# Learned estimates of DFT results for possibly hypothetical materials

ML-r²SCAN run on Mg₂Zn₂AsBr₅ in #11 finished: G-modulus = 10.7 GPa
ML-r²SCAN run on Sr₅In₃Cu₂Sn in #1 finished: G-modulus = 18.1 GPa
ML-r²SCAN run on Mn3Zn5GaAu7 in P3 finished: G-modulus = 28.0 GPa
ML-r²SCAN run on Tl₄O(CO₃) in #12 finished: G-modulus = 7.5 GPa
ML-r2SCAN+U+rVV10 run on Mg3Mo10Pb2O30 in P-4m2 finished: G-modulus = 47.9 GPa
ML-r²SCAN run on Hf₃Au₂Al in #227 finished: G-modulus = 52 GPa
ML-r²SCAN run on Ga₂ZrO₅ in #12 finished: G-modulus = 60 GPa
ML-r2SCAN+rVV10 run on Ga3SbSe3 in R3m finished: G-modulus = 26.7 GPa